ML-r2SCAN gives trigonal Cu6LaGe2 [P-3m1, trigonal] a magnetic moment of 0.000 μB/atom.
ML-r²SCAN+rVV10 with HSE06 band edges predicts that tetragonal KAgO(110) on trigonal InSiTe3(0001) has a CBO (film − the substrate) of 2.05 eV.
ML-r2SCAN predicts that orthorhombic SnAlLu6 [Cmc21, orthorhombic] has a volume per atom of 26.5 Å³ per atom.
ML-r2SCAN predicts that MgGa12Al6 [R-3] has an elastic stiffness C11 of 79 GPa.
ML-r²SCAN + SOC predicts that cubic CrSbTe [P213, cubic] has an energy separation of the spin-split conduction bands of 3.7 meV.
ML-r2SCAN gives a (010)-oriented surface of orthorhombic Ta2BiCsO7 [Pmc21, orthorhombic] an estimated electronic band gap of the surface of 3.23 eV.
ML-r2SCAN predicts that orthorhombic CuIr3La4 [Pmm2, orthorhombic] has an Im ε_inter at ħω = 3 eV of 16.8.
ML-r2SCAN gives orthorhombic In2Ag13 [Immm, orthorhombic] a mass per unit volume of 10.1 g/cc.
ML-r2SCAN predicts that cubic IrPCl [P213, cubic] has a hydrostatic d coefficient magnitude of 0.01 pC/N.
ML-r²SCAN+rVV10 gives As2PBr5Cl10 [P4/n] an energy separation between the two lowest conduction bands of 0.03 eV.
ML-r²SCAN+rVV10 gives AsB6O12 [R-3] an E_coh of 6.06 eV per atom.
ML-r2SCAN predicts that orthorhombic Pt2CaGe [Cmcm, orthorhombic] has an Im ε_inter at ħω = 1.5 eV of 20.2.